Surrogate-model predictions

indium gallium zinc oxide (P2/m, monoclinic), defect pair of Mn at the In position and Te at the O position (Mn_In–Te_O), modeled as an ordered alloy
functional: estimated HSE06
remark: shallow levels aren't counted
(+2/+1) defect level above the top of the valence band: 1.3 eV